Estimates for ideal, clean interfaces

formula & theory & remark & work of separation [J/m²] \\
\hline
I4/mmm In(001) on I4/mmm Bi2O2Se(103) & surrogate r²SCAN+rVV10 & this method failed a lab check: work of separation & 0.7 \\
hexagonal HfB$_{2}$ (10-11)/orthorhombic SrSn (111) junction & surrogate r²SCAN+rVV10 & - & 1.7 \\
Rh(111) on NaF(110) (rock salt structure) & surrogate r²SCAN+rVV10 & this method failed a lab check: a work of adhesion's change between two substrates & 0.6 \\
P4/mmm NbRu(101) on P63/mmc Re(10-11) & surrogate r²SCAN+rVV10 & - & 5.9 \\